# Surrogate-model predictions for real and hypothetical materials (not first-principles results)

When Au9CrZn8Al2Ba3 (Immm, orthorhombic) is calculated with ML-r²SCAN, the interband contribution to ε2 at 1.5 eV is 27.5.

We ran ML-r²SCAN on W5Ir6Bi4Tm3Y2 (Amm2, orthorhombic) and found that its interband contribution to ε2 at 1.5 eV is 21.4.

We ran ML-r²SCAN on SnCr3AlHf3 (Pmmm, orthorhombic) and found that its interband contribution to ε2 at 1.5 eV is 25.3.

When BaAl8SbPt2Au4 (C2/m, monoclinic) is calculated with ML-r²SCAN, the interband contribution to ε2 at 1.5 eV is 17.5.

When Zn3Pd2In4 (C2/m, monoclinic) is calculated with ML-r²SCAN, the interband contribution to ε2 at 1.5 eV is 32.4.

When La6Cu2Ir3Rh (P4/mmm) is calculated with ML-r²SCAN, the interband contribution to ε2 at 1.5 eV is 22.1.

When In2PrB2 (P4/nmm, tetragonal) is calculated with ML-r²SCAN, the interband contribution to ε2 at 1.5 eV is 25.1.

We ran ML-r²SCAN on ScNi2Th2 (P4/nmm) and found that its interband contribution to ε2 at 1.5 eV is 31.0.

When Ta3Zn3Fe4Si2N (Pmm2) is calculated with ML-r²SCAN, the interband contribution to ε2 at 1.5 eV is 27.4.

When Zn7Hg3Ag2 (P2/m, monoclinic) is calculated with ML-r²SCAN, the interband contribution to ε2 at 1.5 eV is 38.6.

When Y4ZnIr12 (P3m1) is calculated with ML-r²SCAN, the interband contribution to ε2 at 1.5 eV is 43.6.

When Co2Hf2Y (I4/mmm, tetragonal) is calculated with ML-r²SCAN, the interband contribution to ε2 at 1.5 eV is 23.2.

When LuPtCu (Imma, orthorhombic) is calculated with ML-r²SCAN, the interband contribution to ε2 at 1.5 eV is 19.5.

When GaIrMo (Imm2, orthorhombic) is calculated with ML-r²SCAN, the interband contribution to ε2 at 1.5 eV is 27.6.

When Zn4TeSb2 (I4/mcm) is calculated with ML-r²SCAN, the interband contribution to ε2 at 1.5 eV is 7.7.

When Al3V2 (P4/m, tetragonal) is calculated with ML-r²SCAN, the interband contribution to ε2 at 1.5 eV is 23.3.

We ran ML-r²SCAN on Y2Ni2Sn (C2/c) and found that its interband contribution to ε2 at 1.5 eV is 23.7.

When La2Ir4PdGe3 (P-4m2) is calculated with ML-r²SCAN, the interband contribution to ε2 at 1.5 eV is 26.4.

When PdNbZrHf (P4mm, tetragonal) is calculated with ML-r²SCAN, the interband contribution to ε2 at 1.5 eV is 30.9.

We ran ML-r²SCAN on SiSrMg2W2 (P-3m1, trigonal) and found that its interband contribution to ε2 at 1.5 eV is 18.3.

We ran ML-r²SCAN on Co3In3GeP2 (P-62m, hexagonal) and found that its interband contribution to ε2 at 1.5 eV is 27.0.

When Ag2CuMn (P4/mmm, tetragonal) is calculated with ML-r²SCAN, the interband contribution to ε2 at 1.5 eV is 11.6.

When AuRh3Ga9Sc4 (P2/m, monoclinic) is calculated with ML-r²SCAN, the interband contribution to ε2 at 1.5 eV is 24.9.

We ran ML-r2SCAN+rVV10 on Cu3S8 (R-3, rhombohedral) and found that its interband contribution to ε2 at 1.5 eV is 2.88.

We ran ML-r²SCAN on SnZn3Ir4 (P3m1, trigonal) and found that its interband contribution to ε2 at 1.5 eV is 16.4.

We ran ML-r²SCAN on Zr2CrMo7C14 (P4mm) and found that its interband contribution to ε2 at 1.5 eV is 24.2.

We ran ML-r²SCAN on ScNb3Ga2 (Pnma) and found that its interband contribution to ε2 at 1.5 eV is 30.5.

When CaAg2 (Fd-3m) is calculated with ML-r²SCAN, the interband contribution to ε2 at 1.5 eV is 12.0.

We ran ML-r²SCAN on Hf4Tc6AuC6Se (P-6m2) and found that its interband contribution to ε2 at 1.5 eV is 20.6.

We ran ML-r²SCAN on ZnLa2Si3 (Imm2, orthorhombic) and found that its interband contribution to ε2 at 1.5 eV is 22.9.

We ran ML-r²SCAN on Y5BaP6 (Immm, orthorhombic) and found that its interband contribution to ε2 at 1.5 eV is 7.9.

We ran ML-r²SCAN on Ag4Co26Al4Sr5 (Pn-3, cubic) and found that its interband contribution to ε2 at 1.5 eV is 24.9.